# Surrogate-model predictions (not first-principles results)

ML-r²SCAN gives Sc4AsTe3 (space group Cmmm, #65) a product of electrical resistivity ρ and carrier mean free path λ of 22.6 ×10⁻¹⁶ Ω m².
ML-r²SCAN predicts that Sc3ZnGa3 (space group C2/m) has a product of electrical resistivity ρ and carrier mean free path λ of 26.2 ×10⁻¹⁶ Ω m².
ML-r²SCAN gives MnNb2Hf (space group Immm, #71) a product of electrical resistivity ρ and carrier mean free path λ of 9.4 ×10⁻¹⁶ Ω m².
ML-r²SCAN predicts that Mo2Nb6Ti (space group C2/m, #12) has a product of electrical resistivity ρ and carrier mean free path λ of 7.6 ×10⁻¹⁶ Ω m².